{"compound": "glassy W13.3Hf11.8Si3.8O71.1", "method": "ML-r2SCAN+rVV10", "remark": "a learned potential made the glass", "Young's modulus [GPa]": 58}
{"compound": "melt-quenched amorphous NiY (atomic ratio Ni:Y = 73:27)", "method": "ML-r2SCAN meta-GGA", "remark": "a learned potential made the glass; the modulus is about 15% above a fully relaxed glass's", "Young's modulus [GPa]": 82}
{"compound": "melt-quenched amorphous TiZrC (atomic ratio Ti:Zr:C = 51:27:22, 2.270 g/cc)", "method": "ML-r2SCAN+rVV10", "remark": "a learned potential made the glass", "Young's modulus [GPa]": 120}
{"compound": "glassy GeSbTe (atomic ratio Ge:Sb:Te = 15:47:38)", "method": "ML-r2SCAN+rVV10", "remark": "a learned potential made the glass", "Young's modulus [GPa]": 26}
{"compound": "glassy Hf22Zr8.8Al3O66.2", "method": "ML-r2SCAN+rVV10", "remark": "a learned potential made the glass", "Young's modulus [GPa]": 148}
{"compound": "melt-quenched amorphous WIrFe (atomic ratio W:Ir:Fe = 48:30:22)", "method": "ML-r2SCAN meta-GGA", "remark": "a learned potential made the glass; the modulus is about 15% above a fully relaxed glass's", "Young's modulus [GPa]": 200}
{"compound": "amorphous W57Ag15Se28", "method": "ML-r2SCAN+rVV10", "remark": "a learned potential made the glass", "Young's modulus [GPa]": 90}
{"compound": "glassy SiC0.274N0.096 (2.515 g/cc)", "method": "ML-r2SCAN+rVV10", "remark": "a learned potential made the glass", "Young's modulus [GPa]": 159}
{"compound": "melt-quenched amorphous CoNbFe (atomic ratio Co:Nb:Fe = 61:22:17)", "method": "ML-r2SCAN meta-GGA", "remark": "a learned potential made the glass; the modulus is about 15% above a fully relaxed glass's", "Young's modulus [GPa]": 157}
{"compound": "amorphous Mo49Hf27Y24 oxide", "method": "ML-r2SCAN+rVV10", "remark": "a learned potential made the glass", "Young's modulus [GPa]": 75}
{"compound": "glassy LaBN (atomic ratio La:B:N = 86:3:11, 2.387 g/cc)", "method": "ML-r2SCAN+rVV10", "remark": "a learned potential made the glass", "Young's modulus [GPa]": 42}
{"compound": "glassy Ti16.8La9.8Si8.4O65", "method": "ML-r2SCAN+rVV10", "remark": "a learned potential made the glass", "Young's modulus [GPa]": 93}
{"compound": "glassy NbAsSbS (atomic ratio Nb:As:Sb:S = 8:8:45:39)", "method": "ML-r2SCAN+rVV10", "remark": "a learned potential made the glass", "Young's modulus [GPa]": 27}
{"compound": "glassy Si–Al–Y–Zr–O–N (21.1 at.% Si, 7.6 at.% Al, 7.2 at.% Y, 4 at.% Zr, 36.1 at.% O and 24.1 at.% N)", "method": "ML-r2SCAN+rVV10", "remark": "a learned potential made the glass", "Young's modulus [GPa]": 139}
{"compound": "glassy Si–Zr–Hf–O–N (16.4 at.% Si, 15.2 at.% Zr, 6.5 at.% Hf, 33.4 at.% O and 28.5 at.% N)", "method": "ML-r2SCAN+rVV10", "remark": "a learned potential made the glass", "Young's modulus [GPa]": 143}
{"compound": "amorphous Al54Co46 oxynitride with 25% N", "method": "ML-r2SCAN+rVV10", "remark": "a learned potential made the glass", "Young's modulus [GPa]": 145}